Surrogate-model predictions

When β-W(110) on a Pt2Ge3(201) substrate is calculated with surrogate r²SCAN+rVV10, the work of separation is 4.2 J/m^2. We ran surrogate r²SCAN+rVV10 on a La(001) coating on Sr-terminated orthorhombic perovskite-structured SrSnO3(010) (remark: this method failed a lab check: a work of adhesion's change between two substrates) and found that its work of separation is 1.27 J/m^2.